Crystal, Space group, System, Theory, Remark, Result
HfZrO4, P21, "interstitial Li, in the growth that favours it most", ML-r2SCAN with HSE06 band edges, further charges may be stable, formation energy with Fermi level in mid gap 0.0 eV
Ca2TiO4, Pnma, "Fe_i center, in the growth regime where the defect forms most readily", ML-r2SCAN with HSE06 band edges, further charges may be stable, formation energy with Fermi level in mid gap 1.8 eV
In3AlAs4, P-43m, Mg_In center, "an ML model of the study of a defect (r2SCAN+rVV10, against HSE06's band edges)", further charges may be stable, "defect's formation energy in mid-gap, under the growth that favours it 0.4 eV"
BaS2, Pnma, "V_S center, in the growth regime where the defect forms most readily", ML-r2SCAN with HSE06 band edges, further charges may be stable, formation energy with Fermi level in mid gap 0.5 eV
Rb2Zn3S4, Ibam, "F_S center, in the growth regime where the defect forms most readily", ML-r2SCAN+rVV10 with HSE06 band edges, further charges may be stable, formation energy with Fermi level in mid gap 1.2 eV
Mg3RuI8, P63mc, Li_Mg center, "an ML model of the study of a defect (r2SCAN+rVV10, against HSE06's band edges)", further charges may be stable, "defect's formation energy in mid-gap, under the growth that favours it -0.5 eV"
Y3GaS6, Cmc21, "S_i center, in the growth regime where the defect forms most readily", ML-r2SCAN with HSE06 band edges, further charges may be stable, formation energy with Fermi level in mid gap 1.2 eV
BaSr3SnSeS4, P1, interstitial F, "an ML model of the study of a defect (r2SCAN, against HSE06's band edges)", further charges may be stable, "defect's formation energy in mid-gap, under the growth that favours it 0.9 eV"
Sr2TeF2, I4/mmm, "V_F center, in the growth regime where the defect forms most readily", ML-r2SCAN with HSE06 band edges, further charges may be stable, formation energy with Fermi level in mid gap 0.4 eV
Cd2GeSiAs4, I-4, "N_As center, in the growth regime where the defect forms most readily", ML-r2SCAN+rVV10 with HSE06 band edges, further charges may be stable, formation energy with Fermi level in mid gap 2.6 eV
Sr4SiN4, P21/c, H_i center, "an ML model of the study of a defect (r2SCAN, against HSE06's band edges)", further charges may be stable, "defect's formation energy in mid-gap, under the growth that favours it 0.1 eV"
Ba3Sn2, P43212, "Fe_Sn center, in the growth regime where the defect forms most readily", ML-r2SCAN with HSE06 band edges, further charges may be stable, formation energy with Fermi level in mid gap 2.1 eV